Rough figures, taken from calculations and perturbed at random

approximate HSE run on wurtzite ZnO [P63mc], N on O's site next to Si on Zn's site finished: pairing energy (EF at the CBM, energy released on pairing) = 1.69 eV
approximate HSE run on baddeleyite-type HfO₂, Hf-site Ba next to Hf-site Ba (remark: Ba_Hf–Ba_Hf(-2) has rearranged away from the named sites) finished: (0/2-) defect level above the top of the valence band = 2.24 eV
approximate HSE run on α-Al₂O₃ [R3̄c], Al-site Hf next to Al-site Ge finished: pairing energy ((Ge(Al)-Hf(Al))× from Ge(Al)′ + Hf(Al)•, energy released on pairing) = 1.54 eV
approximate HSE run on monoclinic ordered Hf₀.₅Zr₀.₅O₂ [Pc], Hf-site Ta next to O-site F, an ordered alloy (remark: F_O–Ta_Hf(-6) may not be converged; some electrons of F_O–Ta_Hf(-6) may be the host's own; Ta_Hf(-5) may not be converged) finished: pairing energy ((F(O)-Ta(Hf))′′′′′′ from F(O)′ + Ta(Hf)′′′′′, energy released on pairing) = 0.79 eV
approximate HSE run on rhombohedral LaAlO₃, Al-site Si next to Al-site Mg finished: pairing energy ((Mg(Al)-Si(Al))•• from Mg(Al)• + Si(Al)•, energy released on pairing) = 0.24 eV
approximate r²SCAN run on monoclinic InGaZnO₄ [P2/m], Mg diffusing interstitially, ordered crystalline, q = +2 finished: migration barrier Em in the [0 1 0] direction = 0.91 eV
approximate HSE run on AlN, N self-interstitial next to Al-site Y finished: pairing energy (neutral defects, energy released on pairing) = 0.58 eV
approximate HSE run on zinc-blende BN, N-site S next to B-site C (remark: C_B–S_N can rearrange into a lower defect) finished: pairing energy ((C(B)-S(N))• from C(B)× + S(N)•, energy released on pairing) = 0.76 eV